A fitted model's guesses for possibly hypothetical materials (not simulated directly).

At the ML-r2SCAN+rVV10 and r2SCAN level, AlIn3GaAg3S8 (space group P21) shows a maximum thin-film energy harvesting figure of merit of 1.36 GPa.

According to ML-DFT (r2SCAN), Ba3Ca2Ag4 (space group P21/m) has a stiffness matrix element C33 of 34 GPa.